Estimates for ideal, clean interfaces

| compound | functional | remark | work of separation [J/m²] |
|---|---|---|---|
| YZn(100)/YIr2(111) interface | ML-predicted r2SCAN+rVV10 | - | 3.57 |
| F-43m LiAlGe(110) on Pnma P2O5(100) | ML-predicted r2SCAN+rVV10 | - | 0.44 |
| P4/mmm TaRu(101) on I4/mmm In(101) | ML-predicted r2SCAN+rVV10 | - | 2.62 |
| YSF(0001)/CsPbF3(100) interface | ML-predicted r2SCAN+rVV10 | - | 0.69 |
| ZnSe(111)A/hexagonal ZnS(0001)A interface | ML-predicted r2SCAN+rVV10 | - | 1.18 |
| Pnnm NiSb2(010) on P6/mmm SrAg5(11-21) | ML-predicted r2SCAN+rVV10 | - | 1.48 |
| P42/m PdS(110) on P21/m TiS3(10-1) | ML-predicted r2SCAN+rVV10 | - | 0.64 |
| Au(100)/AgI(100) interface | ML-predicted r2SCAN+rVV10 | this method failed a lab check: work of separation | 0.86 |
| CrB4(001)/RuB2(001) interface | ML-predicted r2SCAN+rVV10 | - | 4.73 |
| AlB2-type YSi2(11-20)/Ca(111) interface | ML-predicted r2SCAN+rVV10 | - | 1.85 |
| Ti(10-10)/PbBr2(001) interface | ML-predicted r2SCAN+rVV10 | this method failed a lab check: work of separation | 1.87 |
| Pm-3n Nb3Ge(110) on I222 Ag2BaSnS4(001) | ML-predicted r2SCAN+rVV10 | this method failed a lab check: work of separation | 2.8 |
| Pd3P2S8(0001)/ferroelectric orthorhombic ZrO2(100) interface | ML-predicted r2SCAN+rVV10 | - | 0.2 |
| Pd5B2(100)/RuB2(110) interface | ML-predicted r2SCAN+rVV10 | - | 3.5 |
| Nb3Te4(10-10)/AuZn(100) interface | ML-predicted r2SCAN+rVV10 | - | 1.49 |
| cubic LaAlO3(110)/FeP2(010) interface | ML-predicted r2SCAN+rVV10 | - | 1.18 |